Estimates for ideal, clean interfaces

estimated r2SCAN+rVV10 run on Cmcm ZrSi(111) on P21/m TaS3(10-2) finished: work of separation = 1.13 J/m²
estimated r2SCAN+rVV10 run on Fe(110) [Im-3m] on top of NbRu(110) [P4/mmm] finished: work of separation = 4.94 J/m²
estimated r2SCAN+rVV10 run on BN(110) [F-43m] on top of SrMg2As2(10-11) [P-3m1] finished: work of separation = 0.58 J/m²
estimated r2SCAN+rVV10 run on CuS(0001) [P6_3/mmc] on top of TaS2(0001) [P6_3/mmc] finished: work of separation = 0.91 J/m²
estimated r2SCAN+rVV10 run on TaGe2(10-11) [P6_222] on top of RbLaO2(10-14) [R-3m] (remark: this method failed a lab check: work of separation) finished: work of separation = 1.09 J/m²
estimated r2SCAN+rVV10 run on Mg(0001) in contact with C-terminated WC(0001) (tungsten carbide type) (remark: this method has passed no lab check, and failed one on pairs that react) finished: work of separation = 4.39 J/m²
estimated r2SCAN+rVV10 run on GaSb(100) [F-43m] on top of Na3As(0001) [P6_3/mmc] finished: work of separation = 0.94 J/m²
estimated r2SCAN+rVV10 run on Fm-3m DyH2(111) on Pm-3m CuAu3(111) finished: work of separation = 2.34 J/m²
estimated r2SCAN+rVV10 run on PdGe(101) [Pnma] on top of W(100) [Im-3m] finished: work of separation = 4.28 J/m²
estimated r2SCAN+rVV10 run on ZnS(100) [F-43m] on top of CuBSe2(101) [I-42d] finished: work of separation = 1.08 J/m²
estimated r2SCAN+rVV10 run on R-3m RbHoO2(0001) on P-3m1 MgCl2(0001) finished: work of separation = 0.17 J/m²
estimated r2SCAN+rVV10 run on Hf5Te4(110) [I4/m] on top of Cu(111) [Fm-3m] finished: work of separation = 1.68 J/m²
estimated r2SCAN+rVV10 run on Pbcn W2C(101) on P63/mmc NbSe2(0001) finished: work of separation = 2.49 J/m²
estimated r2SCAN+rVV10 run on MnAs(10-10) [P6_3/mmc] on top of ZrTe5(010) [Cmcm] finished: work of separation = 0.29 J/m²
estimated r2SCAN+rVV10 run on Cmcm BaPd(010) on Pnma GdGaO3(100) (remark: this method failed a lab check: work of separation) finished: work of separation = 0.85 J/m²
estimated r2SCAN+rVV10 run on P63/mmc V2AlC(0001) on Pnma Ni3B(010) finished: work of separation = 5.67 J/m²
estimated r2SCAN+rVV10 run on Ti3AlC(100) [Pm-3m] on top of PtAs2(100) [Pa-3] (remark: this method failed a lab check: work of separation) finished: work of separation = 2.74 J/m²
estimated r2SCAN+rVV10 run on Ni(110) [Fm-3m] on top of PbTi3O7(100) [P2_1/m] (remark: this method failed a lab check: work of separation) finished: work of separation = 1.25 J/m²
estimated r2SCAN+rVV10 run on TbTe(100) [Fm-3m] on top of Ti(10-11) [P6_3/mmc] finished: work of separation = 2.02 J/m²
estimated r2SCAN+rVV10 run on Pm-3m Pd3Sn(110) on Pnma Sb2S3(100) (remark: this method failed a lab check: work of separation) finished: work of separation = 1.39 J/m²
estimated r2SCAN+rVV10 run on PdAs2(111) [Pa-3] on top of V2AlC(0001) [P6_3/mmc] finished: work of separation = 3.76 J/m²
estimated r2SCAN+rVV10 run on TbMg(100) [Pm-3m] on top of MgGeN2(100) [Pna2_1] (remark: this method failed a lab check: work of separation) finished: work of separation = 2.79 J/m²
estimated r2SCAN+rVV10 run on P41212 Ti5Si4(100) on P63/mmc Mg(0001) finished: work of separation = 1.88 J/m²
estimated r2SCAN+rVV10 run on TiS3(001) [P2_1/m] on top of KAlF4(001) [P4/mbm] finished: work of separation = 0.14 J/m²
estimated r2SCAN+rVV10 run on LaRu2(111) [Fd-3m] on top of CaS(100) [Fm-3m] (remark: this method failed a lab check: work of separation) finished: work of separation = 1 J/m²
estimated r2SCAN+rVV10 run on P63/mmc Ta2GaC(0001) on Fd-3m MgCu2(111) finished: work of separation = 4.1 J/m²
estimated r2SCAN+rVV10 run on C(110) [Fd-3m] on top of Sr3SiO(100) [Pnma] finished: work of separation = 1.66 J/m²
estimated r2SCAN+rVV10 run on Fm-3m HfO2(111) on Pnma TcP3(100) finished: work of separation = 0.91 J/m²
estimated r2SCAN+rVV10 run on P4/nmm LaCuOS(001) on P-3m1 MgBr2(0001) finished: work of separation = 0.33 J/m²
estimated r2SCAN+rVV10 run on NiGe(001) [Pnma] on top of Ca(111) [Fm-3m] finished: work of separation = 2.36 J/m²
estimated r2SCAN+rVV10 run on Pd4Se(110) [P-42_1c] on top of Pt(100) [Fm-3m] finished: work of separation = 3.89 J/m²
estimated r2SCAN+rVV10 run on LaRh(001) [Cmcm] on top of NdCd(100) [Pm-3m] finished: work of separation = 2.21 J/m²